Learned estimates of DFT results for materials that may not exist (not simulated directly).

Lu2BeO4 (F-43m) by ML-DFT-r2SCAN (remark: without LO-TO splitting) => maximum zone-center phonon frequency (no LO-TO splitting) 744 1/cm
Ar3KTiCoSe9 (P3) by ML-r2SCAN+rVV10 => effective mass of a hole (m*h) 2.73 m₀
Pt3Zn2Hg2Cd4 (Cmmm), (110) facet by ML-DFT-r2SCAN => OH adsorption energy (r2SCAN) 0.02 eV
bilayer Sb2Se3 by ML-r2SCAN+rVV10 (remark: this method failed a lab check) => work of separation 0.302 J/m^2
Mg2Cu3O5 (Cmmm) by ML-DFT-r2SCAN => average electron effective mass 2.60 m₀
anti-bixbyite zinc nitride, Li_{Zn} center, growth conditions giving the lowest defect formation energy by ML-r2SCAN with HSE06 band edges (remark: further charges may be stable) => defect formation energy E^f for a mid-gap Fermi level 0.92 eV
Y10Ge3Bi3Sb7 (P-62m) by ML-DFT-r2SCAN => bulk elastic modulus 63 GPa
Hf4SiC3 (P6_3/m), (11-20) facet by ML-DFT-PBEsol => surface formation energy 2.48 J/m^2
V3Pt/AlN(000-1) interface by ML-r2SCAN with HSE06 band edges (remark: this method failed a lab check) => Ec − EF at the interface 2.28 eV
Ba2TiAl12Co3Ge4 (C2), Va_{Ba}^{0} center, Ba-rich regime by ML-DFT-r2SCAN => ΔEf 2.70 eV
AlxGa1−xSb (x = 0.125)–InxAl1−xP (x = 0.9375) heterointerface, coherently strained to (001)-oriented GaSb by ML-HSE06 + spin-orbit coupling (remark: this method failed a lab check) => ΔEv (Al0.125Ga0.875Sb relative to In0.9375Al0.0625P) 0.76 eV
HfAuIn2 (P4/mmm) by ML-DFT-r2SCAN => plasma frequency 5.18 eV
cubic NaF(100)/monoclinic BiVO4(010) interface by ML-r2SCAN+rVV10 with HSE06 band edges => ΔEv (NaF relative to BiVO4) -1.98 eV
Te2SeO7 (Pmn2_1), As_{Te} center by ML-DFT-HSE06 (remark: further charges may be stable) => acceptor level (0/−1) above Ev 1.43 eV
titanium (Im-3m), dilute Se solute by ML-DFT-r2SCAN => solution energy referenced to the solute's elemental chemical potential -1.38 eV
lithium titanium silicate (P4/nmm), (001) facet by ML-RPBE => Ead of Cl using RPBE 0.90 eV